melt-quenched amorphous Hf₀.₃₉Al₀.₃₅Mg₀.₂₆O₁.₅₆ | ML-DFT-r2SCAN (remark: a learned potential made the glass) | total dielectric constant (electronic + ionic) 13.5
Bi₃GaO (Cmcm), (010) facet | ML-DFT-r2SCAN | WF 4.01 eV